| compound | theory | remark | Young's modulus E [GPa] |
|---|---|---|---|
| amorphous Si66Ge34 oxynitride with 60% N | ML-r²SCAN+rVV10 | a learned potential made the glass | 154 |
| a-Al₁₄Co₆₈Nb₁₈ | ML-r2SCAN | a learned potential made the glass; the modulus is about 15% above a fully relaxed glass's | 156 |
| amorphous Al36Si33La31 oxynitride with 5% N | ML-r²SCAN+rVV10 | a learned potential made the glass | 91 |
| amorphous Fe67B25C8 | ML-r2SCAN | a learned potential made the glass; the modulus is about 15% above a fully relaxed glass's | 205 |
| amorphous Ge9Se84Te7 | ML-r²SCAN+rVV10 | a learned potential made the glass | 13 |
| non-crystalline SiAlBOxNy (Si:Al:B = 65:31:4, O:N = 77:23) | ML-r²SCAN+rVV10 | a learned potential made the glass | 118 |
| a-Y₈₁Zn₁₉ | ML-r2SCAN | a learned potential made the glass; the modulus is about 15% above a fully relaxed glass's | 40 |
| non-crystalline KZrOxNy (K:Zr = 92:8, O:N = 75:25) | ML-r²SCAN+rVV10 | a learned potential made the glass | 22 |
| non-crystalline HfAlZrOxNy (Hf:Al:Zr = 70:22:8, O:N = 37:63) | ML-r²SCAN+rVV10 | a learned potential made the glass | 168 |
| non-crystalline H₈W₉₂ (mass density 3.004 g cm⁻³) | ML-r²SCAN+rVV10 | a learned potential made the glass | 407 |
| non-crystalline SiO2-La2O3-SrO (23.3 mol% SrO and 16.3 mol% La2O3, balance SiO2) | ML-r²SCAN+rVV10 | a learned potential made the glass | 70 |
| non-crystalline Si₀.₇₃Ga₀.₂₇O₁.₈₆₅ | ML-r²SCAN+rVV10 | a learned potential made the glass | 63 |
| non-crystalline Hf₀.₆₅Al₀.₂₄Mg₀.₁₁O₁.₇₇ | ML-r²SCAN+rVV10 | a learned potential made the glass | 151 |
| non-crystalline La₀.₇₄Hf₀.₂₆O₁.₆₃ | ML-r²SCAN+rVV10 | a learned potential made the glass | 90 |
| non-crystalline LaPOxNy (La:P = 57:43, O:N = 74:26) | ML-r²SCAN+rVV10 | a learned potential made the glass | 77 |
| amorphous Hf64Zn25Si11 oxynitride with 23% N | ML-r²SCAN+rVV10 | a learned potential made the glass | 137 |
| amorphous Si39Sb9Ag18S34 | ML-r²SCAN+rVV10 | a learned potential made the glass | 52 |
| non-crystalline ScBOxNy (Sc:B = 53:47, O:N = 50:50) | ML-r²SCAN+rVV10 | a learned potential made the glass | 119 |
| amorphous Cu71Ba29 oxide | ML-r²SCAN+rVV10 | a learned potential made the glass | 50 |
| non-crystalline Si₀.₃₉B₀.₃₅Al₀.₂₆O₁.₆₉₅ | ML-r²SCAN+rVV10 | a learned potential made the glass | 57 |
| non-crystalline In2O3-HfO2-La2O3-GeO2 (33.8 mol% HfO2, 12.3 mol% GeO2 and 10 mol% La2O3, balance In2O3) | ML-r²SCAN+rVV10 | a learned potential made the glass | 105 |
| non-crystalline Zr₀.₃₅Y₀.₃₄Ti₀.₃₁O₁.₈₃ | ML-r²SCAN+rVV10 | a learned potential made the glass | 126 |
| non-crystalline La₀.₈₆Y₀.₁₄O₁.₅ | ML-r²SCAN+rVV10 | a learned potential made the glass | 79 |
| non-crystalline Mg₃₀S₃₆Se₃₄ | ML-r²SCAN+rVV10 | a learned potential made the glass | 33 |
| non-crystalline W₀.₅₅Nb₀.₂₃Bi₀.₁₉Al₀.₀₃O₂.₅₅₅ | ML-r²SCAN+rVV10 | a learned potential made the glass | 39 |
| a-Al₄₇Mo₂₆Nb₂₇ | ML-r2SCAN | a learned potential made the glass; the modulus is about 15% above a fully relaxed glass's | 155 |
| amorphous Zn52Si33W15 oxide | ML-r²SCAN+rVV10 | a learned potential made the glass | 66 |
| amorphous Fe41H33B26 at 1.761 g/cm³ | ML-r²SCAN+rVV10 | a learned potential made the glass | 137 |
| non-crystalline Ga₁₈Si₂₅Te₅₇ | ML-r²SCAN+rVV10 | a learned potential made the glass | 26 |
| non-crystalline C₀.₉₆Si₀.₀₄ (mass density 2.207 g cm⁻³) | ML-r²SCAN+rVV10 | a learned potential made the glass | 252 |
| non-crystalline Ti₀.₇₈Pb₀.₁₂Nb₀.₁O₁.₉₃ | ML-r²SCAN+rVV10 | a learned potential made the glass | 100 |
| non-crystalline Sb₃₂Si₃₁Te₃₇ | ML-r²SCAN+rVV10 | a learned potential made the glass | 28 |